Machine-learning estimates, not calculations

crystal & method & remark & interface separation energy [J/m^2] \\
\hline
TaAs$_2$(10$\bar{1}$)/YNi$_2$(100) & ML-predicted r2SCAN+rVV10 & - & 2.86 \\
P4/mbm Nb3B2(100) on I41/amd YSi2(103) & ML-predicted r2SCAN+rVV10 & - & 3.33 \\
BaWO$_4$(001)/KCl(100) & ML-predicted r2SCAN+rVV10 & - & 0.31 \\
Fm-3m ThP(100) on Pm-3m SrZrO3(100) & ML-predicted r2SCAN+rVV10 & this method failed a lab check: work of separation & 2.03 \\
MgAg(100)/TiW(100) [bcc (100)] & ML-predicted r2SCAN+rVV10 & - & 3.26 \\
VB$_2$(10$\bar{1}$2)/Hf(10$\bar{1}$1) & ML-predicted r2SCAN+rVV10 & - & 5.46 \\
R-3m Sr2NBr(0001) on F-43m GaP(111)B & ML-predicted r2SCAN+rVV10 & - & 0.28 \\
InGaSb$_2$(100) [zincblende (110)]/SnSe(010) [Cmcm] & ML-predicted r2SCAN+rVV10 & - & 0.36 \\
I4/mcm Ni2B(110) on P-62m Pd2Si(11-21) & ML-predicted r2SCAN+rVV10 & - & 3.8 \\
Sr(0001)/AgScSe$_2$(10$\bar{1}$0) & ML-predicted r2SCAN+rVV10 & this method failed a lab check: work of separation & 1.55 \\
Nb$_3$Te$_4$(10$\bar{1}$0)/Sb$_2$Te(0001) & ML-predicted r2SCAN+rVV10 & - & 0.73 \\
P42/mnm V8N(100) on Imma Zn2SnO4(010) [spinel (110)] & ML-predicted r2SCAN+rVV10 & this method failed a lab check: work of separation & 4.44 \\